Machine-learning estimates, not calculations

formula	theory	remark	work of separation W_sep [J/m2]
Fm3̄m Pb(100)/F4̄3m BAs(110)	surrogate r²SCAN+rVV10	this method failed a lab check: work of separation	0.8